Machine-learning estimates, not calculations

I41/amd Mo2N(001) on Fm-3m AgBr(100) was studied in estimated r²SCAN+rVV10 (remark: this method failed a lab check: work of separation), where its ideal work of separation (W_sep) equals 1.36 J m⁻².

Within estimated r²SCAN+rVV10, the tetragonal Ta2Si (101)/tetragonal LaOF (001) interface (remark: this method failed a lab check: work of separation) is found to have an ideal work of separation (W_sep) of 1.51 J m⁻².

Pnnm CuSe2(010) on P63/mmc K3Sb(10-11) was studied in estimated r²SCAN+rVV10 (remark: this method failed a lab check: work of separation), where its ideal work of separation (W_sep) equals 0.75 J m⁻².

the monoclinic Ga4GeO8 (001)/cubic KHgF3 (110) interface was studied in estimated r²SCAN+rVV10, where its ideal work of separation (W_sep) equals 1.68 J m⁻².

Within estimated r²SCAN+rVV10, the CsCl-type NdZn (100)/monoclinic Al2O3 (100) interface (remark: this method failed a lab check: work of separation) is found to have an ideal work of separation (W_sep) of 0.92 J m⁻².

the TaN (11-20) (P-62m)/cubic KCl (100) interface was studied in estimated r²SCAN+rVV10 (remark: this method failed a lab check: work of separation), where its ideal work of separation (W_sep) equals 0.35 J m⁻².

Within estimated r²SCAN+rVV10, the cubic Cu3Au (110)/TiO2 (101) (I41/amd) interface (remark: this method failed a lab check: work of separation) is found to have an ideal work of separation (W_sep) of 0.98 J m⁻².

the bcc Nb (110)/orthorhombic Cu2GeTe3 (121) interface was studied in estimated r²SCAN+rVV10, where its ideal work of separation (W_sep) equals 2.65 J m⁻².